{"formula": "Sn12IrAl3", "sg": "P4/mmm", "xc": "ML-r2SCAN", "rms Fermi velocity ⟨v_F²⟩^(1/2) [×10⁵ m/s]": 7.62}